C10H8Cl2PbN2 [Pban]
functional: ML-r2SCAN+rVV10
remark: without LO-TO splitting
highest-frequency Γ mode without LO–TO splitting: 3331 1/cm

Si2MoO6 [C2/c]
functional: ML-r2SCAN+U+rVV10
remark: without LO-TO splitting
highest-frequency Γ mode without LO–TO splitting: 1126 1/cm